ML-r2SCAN predicts that crystalline AgPt on Al2O3 (remark: a learned potential made the glass) has a work of adhesion Wad for rigid separation of 0.9 J/m^2. ML-r2SCAN predicts that crystalline Mo3WN4 on amorphous HfO2 with 7 O/nm² between them (remark: a learned potential made the glass) has a work of adhesion Wad for rigid separation of 3.6 J/m^2. ML-r2SCAN predicts that largely disordered Ti3Sc on amorphous HfO2 (remark: a learned potential made the glass) has a work of adhesion Wad for rigid separation of 4.6 J/m^2. ML-r2SCAN gives largely disordered CuSr on HfO2, with 7 interfacial O atoms per nm² (remark: a learned potential made the glass) a work of adhesion Wad for rigid separation of 3.0 J/m^2. ML-r2SCAN predicts that crystalline TaVN2 on Al2O3 (remark: a learned potential made the glass) has a work of adhesion Wad for rigid separation of 1.7 J/m^2. ML-r2SCAN gives Ru3Ta on amorphous ZrO2 with 2 O/nm² between them (remark: a learned potential made the glass) a work of adhesion Wad for rigid separation of 3.0 J/m^2. ML-r2SCAN predicts that InZr on HfSiO4 (remark: a learned potential made the glass) has a work of adhesion Wad for rigid separation of 0.8 J/m^2. ML-r2SCAN predicts that Ir on HfSiO4 (remark: a learned potential made the glass) has a work of adhesion Wad for rigid separation of 0.9 J/m^2. ML-r2SCAN predicts that HfW on Al2O3 (remark: a learned potential made the glass) has a work of adhesion Wad for rigid separation of 3.6 J/m^2. ML-r2SCAN gives largely disordered Hf3Ni on ZrO2, with 4.5 interfacial O atoms per nm² (remark: a learned potential made the glass) a work of adhesion Wad for rigid separation of 4.3 J/m^2. ML-r2SCAN predicts that Zr3Ni on amorphous HfSiO4 (remark: a learned potential made the glass) has a work of adhesion Wad for rigid separation of 2.7 J/m^2. ML-r2SCAN predicts that crystalline Hf3La on ZrO2, with 4.5 interfacial O atoms per nm² (remark: a learned potential made the glass) has a work of adhesion Wad for rigid separation of 4.0 J/m^2. ML-r2SCAN gives crystalline AuNb on amorphous Al2O3 (remark: a learned potential made the glass) a work of adhesion Wad for rigid separation of 2.2 J/m^2. ML-r2SCAN gives Mo3Nb on Al2O3 (remark: a learned potential made the glass) a work of adhesion Wad for rigid separation of 2.4 J/m^2. ML-r2SCAN predicts that Zr3Al on amorphous Al2O3 with 4.5 O/nm² between them (remark: a learned potential made the glass) has a work of adhesion Wad for rigid separation of 2.8 J/m^2. ML-r2SCAN predicts that Sb3Rh on HfO2 (remark: a learned potential made the glass) has a work of adhesion Wad for rigid separation of 0.2 J/m^2. ML-r2SCAN gives crystalline NbAlC2 on Al2O3, with 2 interfacial O atoms per nm² (remark: a learned potential made the glass) a work of adhesion Wad for rigid separation of 2.8 J/m^2. ML-r2SCAN predicts that ZnTl on amorphous SiO2 (remark: a learned potential made the glass) has a work of adhesion Wad for rigid separation of 0.1 J/m^2. ML-r2SCAN gives Pd3Zr on HfO2 (remark: a learned potential made the glass) a work of adhesion Wad for rigid separation of 2.0 J/m^2. ML-r2SCAN predicts that Mg3Be on ZrO2 (remark: a learned potential made the glass) has a work of adhesion Wad for rigid separation of 2.1 J/m^2. ML-r2SCAN predicts that crystalline Ni3W on amorphous Al2O3 (remark: a learned potential made the glass) has a work of adhesion Wad for rigid separation of 2.0 J/m^2. ML-r2SCAN predicts that GaLu on amorphous Al2O3 (remark: a learned potential made the glass) has a work of adhesion Wad for rigid separation of 2.8 J/m^2. ML-r2SCAN gives largely disordered Al3Mg on Al2O3 (remark: a learned potential made the glass) a work of adhesion Wad for rigid separation of 1.9 J/m^2. ML-r2SCAN gives crystalline SbRu on SiO2 (remark: a learned potential made the glass) a work of adhesion Wad for rigid separation of 0.0 J/m^2.